Estimates, from a fitted model

# ML-estimated a-axis lattice constant [Å]; ML-estimated formation enthalpy [eV/at.]; ML-estimated Knoop hardness [GPa]; ML-estimated compression modulus [GPa]
HoAl10Si2 (P4/nmm) 8.6, -0.19, 4.29, 85
trigonal Co(ClO<sub>4</sub>)<sub>2</sub> (P-3m1, No. 164) 6.4, -0.34, 2.14, 26.9
cubic Ho<sub>3</sub>Ni<sub>6</sub>O<sub>2</sub> (Im-3m, No. 229) 6.4, -1.18, 6.9, 141
Tm2MnAl4Ge2 (I4/mmm) 4.12, -0.58, 4.11, 90
DyFe10Ge2 (I4/mmm) 7.8, -0.18, 6.6, 135
tetragonal Ba<sub>2</sub>SmFeO<sub>6</sub> (I4/mmm, No. 139) 6.8, -2.74, 7.5, 119
Pd1.2048Mn1.8072Au0.068Pb0.92 (Pm-3m) 6.16, -0.25, 2.90, 89
As2Te0.5O1.5Se (R-3m) 4.52, -0.64, 1.75, 33.8
Eu0.65Sn0.35S (P63/mmc) 4.77, -1.78, 1.91, 49.8
hexagonal EuMn<sub>6</sub>In<sub>6</sub> (P6/mmm, No. 191) 7.3, -0.13, 3.67, 67
rhombohedral RbPt<sub>2</sub>Se<sub>3</sub> (R-3m, No. 166) 6.4, -0.65, 1.31, 28.0
hexagonal TiCo<sub>3</sub>O<sub>2</sub> (P6/mmm, No. 191) 4.68, -1.33, 8.4, 196
tetragonal Mn<sub>0.4</sub>Sb<sub>0.6</sub>O<sub>2</sub> (P4<sub>2</sub>/mnm, No. 136) 5.04, -1.80, 7.7, 161
hexagonal Al<sub>0.8</sub>Mo<sub>0.2</sub> (P6<sub>3</sub>/mmc, No. 194) 5.42, -0.26, 5.6, 120
tetragonal Mn<sub>5</sub>Si<sub>0.69</sub>P<sub>0.31</sub>B<sub>2</sub> (I4/mcm, No. 140) 5.77, -0.41, 12.7, 166
cubic Cu<sub>7</sub>Mg<sub>8</sub>Ru<sub>9</sub> (Fm-3m, No. 225) 5.44, -0.03, 4.74, 136
Cs2SiBr6 (Fm-3m) 11.1, -1.50, 0.80, 11.4
cubic Co<sub>3</sub>Al (Fm-3m, No. 225) 4.69, -0.25, 3.06, 171
tetragonal InMnAsO (P4/nmm, No. 129) 3.91, -1.01, 3.39, 65
rhombohedral Cs<sub>2</sub>Zr<sub>7</sub>Br<sub>18</sub> (R-3, No. 148) 8.9, -1.69, 1.88, 19.7
tetragonal YZrBi (I4/mmm, No. 139) 4.22, -0.74, 3.10, 75
rhombohedral ZrNiF<sub>6</sub> (R-3, No. 148) 5.42, -3.33, 3.07, 12.5
LuPRh3 (Pm-3m, #221) 4.59, -0.99, 5.2, 187
Sr3In0.5Co1.5O6 (R-3c) 6.3, -2.41, 6.4, 119
Zr0.65Hf0.35NiSn (F-43m) 6.19, -0.76, 6.6, 126
KMn3Si2O9 (P63/mmc) 6.8, -2.55, 9.8, 89
GdInNi2 (Fm-3m) 6.5, -0.40, 3.50, 94
hexagonal Dy<sub>15</sub>Ga<sub>44</sub>Ni<sub>52</sub> (P-6m2, No. 187) 5.47, -0.54, 6.2, 127
cubic Ba<sub>0.25</sub>La<sub>0.75</sub>B<sub>6</sub> (Pm-3m, No. 221) 4.99, -0.51, 25.8, 166
trigonal ErCrTe<sub>0.9</sub>Se<sub>0.1</sub>O<sub>6</sub> (P-31c, No. 163) 5.33, -2.34, 8.6, 158
cubic SrSb (Fm-3m, No. 225) 8.3, -1.07, 1.99, 38.1
rhombohedral CaMn<sub>2</sub>Si<sub>2</sub>Ge<sub>2</sub> (R-3m, No. 166) 6.5, -0.36, 6.2, 95